Estimates for ideal, clean interfaces

We ran ML-r2SCAN+rVV10 on a CsCl-type NdHg(110)/orthorhombic FeB(001) junction and found that its work of separation is 2.7 J/m².